Surrogate-model predictions

Fm-3m Ca(111) on Immm CsS(010)
functional: ML-r²SCAN+rVV10
remark: this method failed a lab check: work of separation
work of separation: 1.2 J/m²

PdGe(111) with a Nb3B2(111) overlayer
functional: ML-r²SCAN+rVV10
work of separation: 3.75 J/m²

Fm-3m Ca(111) on I4/mcm Zr2Ni(110)
functional: ML-r²SCAN+rVV10
work of separation: 1.99 J/m²

YGe3(010) with a CuAl2(101) overlayer
functional: ML-r²SCAN+rVV10
work of separation: 2.12 J/m²